# Surrogate-model predictions for possibly hypothetical materials (not simulated directly)

(130) GdNi2B2 surface in C2/c; ML-DFT (r2SCAN); adsorption energy of NH3 by r2SCAN: -1.1 eV
(101) TaNi2Si surface in Pnma; ML-RPBE; adsorption energy of O by RPBE: -1.6 eV